BaMnIn4Se8 (#81) / ML-r²SCAN+rVV10 / bulk modulus: 30 GPa
NbAl3Ir3Rh (#216) / ML-DFT-r2SCAN / bulk modulus: 241 GPa
SrMg3Se4 (#215) / ML-r²SCAN+rVV10 / bulk modulus: 44 GPa
Ba2HON (#1) / ML-r²SCAN+rVV10 / bulk modulus: 45 GPa
ordered Ca0.8Sr0.2O (#166) / ML-DFT-r2SCAN / bulk modulus: 111 GPa
TbCrTl (#225) / ML-DFT-r2SCAN / bulk modulus: 69 GPa
CsNa2YBr6 (R3) / ML-r²SCAN+rVV10 / bulk modulus: 17 GPa
TlScGeS4 (#4) / ML-DFT-r2SCAN / bulk modulus: 27 GPa